At the ML-r²SCAN level, Hf3ZnAu2Al3 (space group P-62m) shows a transverse sound speed of 2.46 km/s. According to ML-r²SCAN, Ir4Rh2CoZn (space group R-3m) has a transverse sound speed of 2.92 km/s. At the ML-r²SCAN level, LaCr3Ge2 (space group P63/mmc) shows a transverse sound speed of 2.74 km/s. At the ML-r²SCAN level, Sc6Rh5Al (space group Immm) shows a transverse sound speed of 2.75 km/s. At the ML-r²SCAN level, CaNiSiSb (space group P4/nmm) shows a transverse sound speed of 2.53 km/s. According to ML-r²SCAN, ZnMg3 (space group P-3c1) has a transverse sound speed of 2.86 km/s. According to ML-r²SCAN, MgPdZn2Ti (space group Cmcm) has a transverse sound speed of 2.56 km/s. At the ML-r²SCAN level, MnTeCo4Mg2 (space group P4/mmm) shows a transverse sound speed of 3.20 km/s. At the ML-r²SCAN level, Ca3Al3NbZr2O14 (space group P321) shows a transverse sound speed of 3.54 km/s. At the ML-r2SCAN+U level, BaCo2O6 (space group C2/m) shows a transverse sound speed of 2.87 km/s. According to ML-r²SCAN, Y12MnBe12Al2Ag2 (space group P-3m1) has a transverse sound speed of 3.17 km/s. According to ML-r²SCAN, CrMnIrGe (space group F-43m) has a transverse sound speed of 2.42 km/s. At the ML-r²SCAN level, Li4AlGaSi2N6 (space group Ima2) shows a transverse sound speed of 5.70 km/s. At the ML-r²SCAN level, Sc3CrSi3 (space group C2/m) shows a transverse sound speed of 4.60 km/s. At the ML-r²SCAN level, Sr3BiO3I3 (space group Pnma) shows a transverse sound speed of 1.57 km/s. According to ML-r²SCAN, V5Mo3 (space group P6/mmm) has a transverse sound speed of 2.80 km/s. According to ML-r²SCAN, SrMnBeC (space group P4/nmm) has a transverse sound speed of 3.03 km/s. According to ML-r²SCAN, Fe5GeGa6 (space group Cmmm) has a transverse sound speed of 2.63 km/s. At the ML-r²SCAN level, Sr5Zn8SnAu5 (space group C2/c) shows a transverse sound speed of 1.57 km/s. According to ML-r2SCAN+rVV10, Ca6GeTe5 (space group C2/m) has a transverse sound speed of 2.49 km/s. At the ML-r2SCAN+rVV10 level, BiAsSe3 (space group P21/m) shows a transverse sound speed of 1.46 km/s. At the ML-r²SCAN level, ScNiAs (space group Pnma) shows a transverse sound speed of 3.44 km/s. According to ML-r²SCAN, K2Y2TiRh2F18 (space group P2/m) has a transverse sound speed of 2.52 km/s. According to ML-r²SCAN, BiInOsSn6 (space group P-31c) has a transverse sound speed of 1.59 km/s. At the ML-r²SCAN level, SrCrCO6 (space group C2) shows a transverse sound speed of 2.96 km/s. At the ML-r²SCAN level, Hf4ZnIn3Si8Rh5 (space group P1) shows a transverse sound speed of 2.70 km/s. According to ML-r2SCAN+rVV10, CuSr(OH)3Cl (space group P21/m) has a transverse sound speed of 2.59 km/s. At the ML-r²SCAN level, MgMn4Sn3 (space group P4/mmm) shows a transverse sound speed of 2.23 km/s. At the ML-r2SCAN+U level, AlMoO4 (space group C2/m) shows a transverse sound speed of 5.16 km/s. At the ML-r²SCAN level, Ba2AgGa3Ge4 (space group P-4m2) shows a transverse sound speed of 2.06 km/s. According to ML-r²SCAN, V6Co2NiPt2 (space group Pnnm) has a transverse sound speed of 3.04 km/s. At the ML-r2SCAN+rVV10 level, vacancy-ordered double perovskite potassium hexabromoosmate shows a transverse sound speed of 1.29 km/s.